Estimates, from a fitted model

# ML-estimated transverse sound velocity [m/s]; ML-estimated energy of formation [eV/atom]; ML-estimated highest zone-center phonon frequency [cm⁻¹]
BaFe2Sb0.8P1.2 is 2700 -0.70 360
LuNi0.8Co0.2Sb (F-43m) is 2600 -0.87 210
La3Al5O12 is 4000 -3.62 880
Zr4Bi2O11 is 3100 -2.97 790
Rb8Sr14.9Cu3.1Sb28 is 1800 -0.78 200
Ba2SrGa2P4 is 2600 -1.01 350
Ba(LiO)2 (P-3m1) is 3000 -2.39 520
SmLu3S6 is 2400 -2.32 340
YCu6Ge4 (#166) is 2700 -0.27 280
Sr6BiB3Se12 is 1800 -1.32 740
Zn2NbAgO5 is 2500 -1.92 780
KAs4IO5.52S0.48 is 2000 -1.34 810
Zr2C (#140) is 3300 -0.81 550
KNi2As2 is 1900 -0.43 280
CoI2O2 is 1900 -0.67 640
ZrBr4 is 1300 -1.58 290
Zr0.48Ti0.52 is 2500 -0.04 190
Ag2S0.95Te0.05 is 1200 -0.12 290
Yb2In5Rh2 is 1900 -0.63 210
Ca0.8La0.2CoAs2 is 2900 -0.78 280
Ba0.42Ni4Sb8.17Sn3.83 is 2400 -0.27 210
Hf0.4Zr1.6Co is 1800 -0.34 210
CrBiS3 is 2400 -0.62 350
Sr3FeSbO3 is 2700 -2.31 550
YMnZn is 2600 -0.27 220
Zn2Ge0.79Sn0.2Sb0.009As0.001 is 2300 -0.04 210
Ba2ScAlS5 is 2700 -2.13 500
CoO5 is 2400 -0.37 1200
AgIn0.2Eu0.8Te2 is 1500 -0.91 150
Nb2Si3Ni9 is 3300 -0.52 410
TlC5 is 3800 0.28 1700
RuZn2P2 is 3100 -0.43 400